Values estimated by a neural network for materials that may not exist:

## Al1 In2 Y6 (P-62m)
ML-r2SCAN results
crystal binding energy relative to isolated atoms: 4.13 eV/atom